Properties predicted by machine learning

With ML-r2SCAN meta-GGA, we obtain for Ta4ReN3 [Amm2] an ωp of 3.64 eV. With ML-r2SCAN meta-GGA, we obtain for Ca2ZnPt3Ge4 [P-4m2] an ωp of 5.14 eV. Calculations on CaZrIr2Ga [I-4m2] with ML-r2SCAN meta-GGA yield an ωp of 3.56 eV. Calculations on MgTaIr4Si2 [Amm2] with ML-r2SCAN meta-GGA yield an ωp of 3.57 eV.